All values below are estimates from a machine-learned model of what the named method would give, not calculations or measurements. Some random noise has been added.

Checked the surrogate HSE06 binding energy (positive if they attract) (between neutral defects) for the Na–Mo complex (NaCa–MoCa) in fluorite CaF₂ and got 7.47 eV.
Using surrogate HSE06, we find that the pair binding energy (neutral pair from neutral constituents, > 0 is attractive) for H on O's site next to interstitial Pt in anatase TiO2 (I41/amd) is 3.0 eV.
System: the zinc-on-Si substitution at the interface between a-Al2O3 and Si3Ge(001) (remark: an idealized interface; a learned potential made the glass); functional: surrogate r²SCAN; dopant segregation energy (best interface site relative to the semiconductor interior, negative if the interface is preferred): -0.10 eV.
Going by surrogate r²SCAN, the interface segregation energy for bismuth occupying one Si site at the interface of Si(111) with an overlayer of ScZn12 (remark: an idealized interface) should be about -0.8 eV.
The entry for the vacancy-centred GaV cluster in diamond-cubic Ge (Fd-3m) after capturing the S_i defect records the surrogate HSE06 sequential binding energy (energy with which the preformed neutral cluster holds one further neutral interstitial) as 3.91 eV.
The surrogate HSE06 result for the binding energy for neutral defects (energy released on pairing) of Pt on Si's site next to Sb on N's site in beta-Si3N4 (P63/m) is about 3.65 eV.
Based on surrogate r²SCAN+rVV10, the interfacial work of separation (both surfaces relaxed, impurity retained by the one that binds it more strongly) for the Au(111)/SnO2(101) (rutile structure) stack with boron at a coverage of 0.87 ML between the layers (remark: this method failed a lab check: a work of adhesion's change between two substrates) is estimated at 1.4 J/m2.
If surrogate r²SCAN is used for a-In0.9P0.1O1.6 on Si(001) with interstitial manganese at the interface (remark: an idealized interface; a learned potential made the glass), the resulting interface segregation energy (lowest-energy interface site minus semiconductor bulk site) is -0.2 eV.
Based on surrogate r²SCAN, the segregation energy (dopant energy at the best interface site minus that inside the semiconductor) for a single titanium interstitial at the junction of Ti3Sb and Si(001) (remark: an idealized interface) is estimated at about -1.90 eV.
Entry for the first-neighbour pair formed by carbon occupying one Se site and lanthanum at a site normally held by W in 1L-WSe2: surrogate HSE06 defect binding energy (pair and separate parts all uncharged, positive means bound) = about 1.2 eV.
As for an interface between Ti and Si(001) containing a single phosphorus atom replacing Si (remark: an idealized interface), the segregation energy (best interface site versus semiconductor bulk, negative values favour pile-up) with surrogate r²SCAN comes out at -1.07 eV.
